Surrogate-model predictions

compound	theory	remark	result
orthorhombic Nb$_5$B$_6$(010) with a tetragonal Ni$_3$P(110) overlayer	surrogate r²SCAN+rVV10	-	work of separation per unit area 4.11 J/m²
P6/mmm LaCu2(10-10) on R-3m Sb(01-15)	surrogate r²SCAN+rVV10	-	work of separation per unit area 1.88 J/m²
P-3m1 Ta2C(01-11) on I4/mcm Mo5Ge3(110)	surrogate r²SCAN+rVV10	-	work of separation per unit area 3.82 J/m²
tetragonal BaTiO$_3$(100) with a trigonal Ta$_2$C(0001) overlayer	surrogate r²SCAN+rVV10	this method failed a lab check: work of separation	work of separation per unit area 2.98 J/m²
anti-ThCr2Si2-type Gd$_2$BiO$_2$(001) with a hexagonal YB$_2$(10$\bar{1}$0) overlayer	surrogate r²SCAN+rVV10	-	work of separation per unit area 3.14 J/m²
Fm-3m Au(100) on Fm-3m PtIn2(111)	surrogate r²SCAN+rVV10	-	work of separation per unit area 1.97 J/m²
orthorhombic Cu$_2$SnTe$_3$(010) with an orthorhombic NbB(111) overlayer	surrogate r²SCAN+rVV10	-	work of separation per unit area 2.01 J/m²
rhombohedral RbHoSe$_2$(10$\bar{1}$4) with a tetragonal CuAl$_2$(110) overlayer	surrogate r²SCAN+rVV10	this method failed a lab check: work of separation	work of separation per unit area 0.87 J/m²
rock salt-structured VC(110)/CuZn(110) interface	surrogate r²SCAN+rVV10	this method has passed no lab check, and failed one on pairs that react	interface separation energy 3.38 J/m²
P6222 NbGe2(0001) on R-3m RbSmS2(0001)	surrogate r²SCAN+rVV10	this method failed a lab check: work of separation	work of separation per unit area 0.3 J/m²
rhombohedral La$_2$GeI$_2$(0001) with a D88 Ti$_5$Si$_3$(0001) overlayer	surrogate r²SCAN+rVV10	this method failed a lab check: work of separation	work of separation per unit area 1.02 J/m²
cubic FeNi$_3$(111) with a monoclinic Pd$_5$B$_2$(201) overlayer	surrogate r²SCAN+rVV10	-	work of separation per unit area 3.63 J/m²
cubic MgAg(110) with a CsCl-type ErMg(110) overlayer	surrogate r²SCAN+rVV10	-	work of separation per unit area 2.01 J/m²
P63/mmc NiAs(10-11) on P6/mmm YSi2(10-11)	surrogate r²SCAN+rVV10	-	work of separation per unit area 2.14 J/m²
cubic RuSe$_2$(100) with a spinel ZnCr$_2$O$_4$(100) overlayer	surrogate r²SCAN+rVV10	-	work of separation per unit area 1.71 J/m²
tetragonal CaMoO$_4$(112) with a rhombohedral BaNiF$_6$(10$\bar{1}$0) overlayer	surrogate r²SCAN+rVV10	-	work of separation per unit area 0.63 J/m²